Output of a DFT surrogate.

We ran ML-r2SCAN+rVV10 on BeSi2CN2 in #15 and found that its mean electron effective mass is 0.44 m_e.

We ran ML-r2SCAN, without spin-orbit coupling, over all directions on Rb8ThCd6Mo4O24 in #15 and found that its mean electron effective mass is 1.93 m_e.